Machine-learning estimates, not calculations

Pm-3m NiAl(110) on Pa-3 RuSe2(100) was studied in estimated r2SCAN+rVV10 (remark: this method failed a lab check: work of separation), where its work of separation equals 1.63 J/m².

a film of MgAu(111) [Pm-3m] on Hf5Ge3(10-11) [P63/mcm] was studied in estimated r2SCAN+rVV10, where its work of separation equals 2.8 J/m².

Fm-3m Ca(100) on F-43m InAs(110) was studied in estimated r2SCAN+rVV10 (remark: this method failed a lab check: work of separation), where its work of separation equals 1.66 J/m².

Ti-terminated 312 MAX-structured Ti3SiC2(0001) covered by Nb(110) was studied in estimated r2SCAN+rVV10 (remark: this method has passed no lab check, and failed one on pairs that react), where its work of separation equals 4.44 J/m².

Fe2P-structured Pd2Si(0001) covered by Ba(110) was studied in estimated r2SCAN+rVV10 (remark: this method has passed no lab check, and failed one on pairs that react), where its work of separation equals 2.02 J/m².

Within estimated r2SCAN+rVV10, B-terminated aluminium diboride-structured NbB2(0001) covered by TiAl(101) (remark: this method has passed no lab check, and failed one on pairs that react) is found to have a work of separation of 4.46 J/m².

a film of Pd7Se2(10-1) [P21/c] on Cr(100) [Im-3m] was studied in estimated r2SCAN+rVV10, where its work of separation equals 3.4 J/m².

I-42d SiO2(001) on P42/nmc HfO2(001) was studied in estimated r2SCAN+rVV10, where its work of separation equals 2.91 J/m².